Estimates for ideal, clean interfaces

* tetragonal HfSiS(001)/orthorhombic molybdenum diphosphide (021) interface: surrogate r²SCAN+rVV10 work of separation W_sep 0.51 J/m2
* Aem2 Ta3S2(010) on R3c ZnSnO3(11-20): surrogate r²SCAN+rVV10 (remark: this method failed a lab check: work of separation) work of separation W_sep 1.28 J/m2
* tetragonal diplatinum silicide (112)/orthorhombic dicalcium silicate (100) interface: surrogate r²SCAN+rVV10 (remark: this method failed a lab check: work of separation) work of separation W_sep 0.89 J/m2
* hexagonal manganese arsenide (10-10)/tetragonal terbium oxytelluride (103) interface: surrogate r²SCAN+rVV10 (remark: this method failed a lab check: work of separation) work of separation W_sep 0.92 J/m2